# A fitted model's guesses for real and hypothetical materials

When amorphous Se82Ti18 oxide is calculated with an ML model of a learned potential, the density is 3.8 g/cm³. When a film of amorphous Sc0.7B0.3O0.6N0.6 on SiGe is calculated with ML-r²SCAN with hybrid band edges (remark: a learned potential made the glass; this method failed a lab check), the electron barrier is 1.6 eV. When Tl2Se2 in P-62m is calculated with ML-r²SCAN and r²SCAN+rVV10, the static permittivity is 24. We ran ML-r²SCAN and r²SCAN+rVV10 on tetragonal BaMg3Hg4Te8 in P4_2bc and found that its static permittivity is 15. We ran ML-r²SCAN+rVV10 on amorphous Te26Si8Sb8S58 (remark: a learned potential made the glass) and found that its density is 3.6 g/cm³. When a (302)-oriented surface of monoclinic Na3P (trisodium phosphide) in Pm is calculated with ML-DFT-r2SCAN, the ionization potential is 2.5 eV. When the amorphous hafnium oxide/crystalline AgMo interface, with 2 interfacial O atoms per nm² is calculated with ML-DFT-r2SCAN (remark: a learned potential made the glass; this method failed a lab check), the effective work function is 4.3 eV. When a (110)-oriented surface of triclinic CaWO4 (calcium wolframate) in P-1 is calculated with ML-DFT-r2SCAN, the ionization potential is 7.3 eV. When amorphous Si50Al38Ni12 oxide is calculated with ML-r²SCAN+rVV10 (remark: a learned potential made the glass), the formation energy is -2.9 eV/atom. When a (100)-oriented surface of monoclinic Gd3SiO3 in C2/m is calculated with ML-RPBE, the adsorption energy of N by RPBE is -0.9 eV. We ran ML-DFT-r2SCAN on the Ga–Ca antisite pair in cubic CaGa2O4 (monocalcium gallate) in Fd-3m (charge: 0) and found that its energy to exchange two nearby atoms is 0.5 eV. We ran ML-r²SCAN+rVV10 with HSE06 band edges on phosphorene monolayer contacted by cobalt disilicide (111) (remark: this method failed a lab check) and found that its electron barrier is 0.6 eV. When the Ga0.25In0.75As/indium phosphide heterojunction on In0.25Al0.75As(001) is calculated with ML-HSE06 + spin-orbit coupling (remark: this method failed a lab check), the hole barrier from the first layer into the second is 0.5 eV. When amorphous Ti0.6Th0.4O2 on Ge is calculated with ML-r²SCAN with hybrid band edges (remark: a learned potential made the glass; this method failed a lab check), the electron barrier is 1.7 eV. When amorphous Te71Sc14Al9Ta6 oxynitride with 20% N is calculated with ML-DFT-r2SCAN (remark: a learned potential made the glass), the formation energy is -1.7 eV/atom. When an Y_Fe center in triclinic V2Fe3PO12 in P-1 (in the growth regime where the defect forms most readily) is calculated with ML-r²SCAN with HSE06 band edges (remark: further charges may be stable), the formation energy with Fermi level in mid gap is 1.7 eV.